Output of a DFT surrogate for known or invented materials

Crystal & Theory & Remark & Density [g/cm³] \\
\hline
amorphous 37B2O3·38.4ZnO·24.7ZrO2 & ML-r2SCAN+rVV10 & a learned potential made the glass & 3.8 \\
amorphous Sb51Ge15P34 & ML-r2SCAN+rVV10 & a learned potential made the glass & 5.2 \\